Approximate values from a learned model for real and hypothetical materials (not calculations).

With ML-r²SCAN, we obtain for BiMg2O2(PO4) (space group Pnma, No. 62) a refr. index of 1.82. With ML-r²SCAN, we obtain for NiNbN2 (space group R-3m, No. 166) an electronic polarizability of 9.6 Å³ per formula unit.